ML-r²SCAN gives PtGa (space group No. 141) a dip reflectivity R$_{dip}$ of 48.3 %.
ML-r²SCAN gives Zn$_2$O(SO$_4$) (space group No. 12) a volume per atom of 12.2 A^3/atom.
ML-r²SCAN gives Sr$_7$Y$_9$Zn$_{22}$Ir (space group No. 58) a root-mean-square Fermi velocity of 2.61 ×10⁵ m/s.
ML-r²SCAN gives La2GaSiO5N (space group C2) a volume per atom of 12.8 A^3/atom.
ML-r2SCAN+rVV10 predicts that a film of hexagonal GaS(0001) on cubic KZnF$_3$(100) has an interfacial dipole energy of -0.65 eV.
ML-r2SCAN with HSE06 band edges gives nitrogen on the oxygen site in CaZrGeO$_5$ (space group No. 2) (at the allowed chemical potentials that minimize its formation energy) (remark: further charges may be stable) an E$_f$(q = +1, E$_F$ = E$_{VBM}$) of 1.08 eV.
ML-r²SCAN predicts that Lu$_6$O (space group No. 62) has a longitudinal sound velocity of 3.37 km/s.
ML-r2SCAN + SOC gives HfSe2Cl2 (space group C2/m) a r²SCAN bandgap including SOC of 1.18 eV.
ML-r²SCAN predicts that Li3BeAlSi2O8 (space group P-1) has a non-SOC r2SCAN band gap of 6.18 eV.
ML-r2SCAN+rVV10 shifted to the HSE06 gap gives N10H12F6O6 (space group P21/c) a limiting efficiency of a 0.5-micrometre-thick solar cell based on the direct absorption spectrum of 0.0 %.
ML-r²SCAN gives Ni$_5$Ag$_2$Al (space group No. 65) an Im ε$_{inter}$ at ħω = 1.25 eV of 35.0.
ML-r²SCAN predicts that Y4SbGa (space group C2/c) has an Im ε$_{inter}$ at ħω = 1.5 eV of 18.3.
ML-r²SCAN predicts that LuTi$_2$Co$_3$SiB$_4$ (space group No. 1) has a net magnetic moment μ of 0.001 Bohr magnetons per atom.
ML-HSE gives F on S's site in Sc3SbS6 (space group R3) (remark: further charges may be stable) a transition level ε(+/0) measured down from the CBM of 0.20 eV.
ML-r²SCAN gives SrY2Mg3 (space group P4/mmm) an Im ε$_{inter}$ at ħω = 1.25 eV of 18.4.
ML-r2SCAN+rVV10 with HSE06 band edges gives a hexagonal WB$_2$(0001)/rhombohedral AlF$_3$(01$\bar{1}$2) stack, lattice match 4 (remark: this method failed a lab check) a Schottky barrier to the valence band of 7.69 eV.